A fitted model's guesses for real and hypothetical materials (not calculations).

Ca2Pt3 [C2/m]; ML-r²SCAN; lowest plasmon energy 10.6 eV
Ti16Zn7CuC8 [R-3m]; ML-r²SCAN; lowest plasmon energy 14.9 eV
TmScTiPt2 [I-4m2]; ML-r²SCAN; lowest plasmon energy 12.4 eV
Al3Co2Si2Pt [C2/m]; ML-r²SCAN; lowest plasmon energy 20.2 eV